ML-DFT (r2SCAN) gives In2AsP (001) with a Ba overlayer an areal energy density of the interface of -2.7 J/m².